Surrogate-model predictions

Within ML-r2SCAN+rVV10, In(101) deposited on orthorhombic perovskite-type LaGaO$_3$(010) (remark: this method failed a lab check: a work of adhesion's change between two substrates) is found to have a work of separation of 1.6 J/m².

rhombohedral Ti$_2$O$_3$(0001) deposited on rock-salt LiI(111) was studied in ML-r2SCAN+rVV10 (remark: this method failed a lab check: work of separation), where its work of separation equals 1 J/m².

Within ML-r2SCAN+rVV10, rhombohedral Sb(0001) deposited on orthorhombic Rb$_2$P$_3$(111) (remark: this method failed a lab check: work of separation) is found to have a work of separation of 0.4 J/m².

cubic Cu$_3$Au(111) deposited on hexagonal Ru(10$\bar{1}$1) was studied in ML-r2SCAN+rVV10, where its work of separation equals 3.8 J/m².

Pm-3m TiTc(110) on Pm-3m TmIn3(110) was studied in ML-r2SCAN+rVV10, where its work of separation equals 3.1 J/m².

R-3m NaYS2(0001) on P21/m PbTi3O7(001) was studied in ML-r2SCAN+rVV10, where its work of separation equals 1 J/m².

WC-type MoP(10$\bar{1}$0) deposited on cubic ScAl$_3$(100) was studied in ML-r2SCAN+rVV10, where its work of separation equals 2.7 J/m².

Within ML-r2SCAN+rVV10, P4/nmm PbBrF(001) on Pnma Ca2Ge(100) is found to have a work of separation of 0.4 J/m².

hexagonal Nb$_2$GaC(0001) deposited on cubic Laves phase PrPt$_2$(110) was studied in ML-r2SCAN+rVV10, where its work of separation equals 4.1 J/m².

Within ML-r2SCAN+rVV10, cubic TiN(100) deposited on hexagonal Ta$_4$AlC$_3$(0001) is found to have a work of separation of 2.8 J/m².

Within ML-r2SCAN+rVV10, Fm-3m CoSi2(110) on Pnma Sr2Ge(100) (remark: this method failed a lab check: work of separation) is found to have a work of separation of 1.6 J/m².

L12 HfIr$_3$(100) deposited on fcc Pt(100) was studied in ML-r2SCAN+rVV10, where its work of separation equals 6.8 J/m².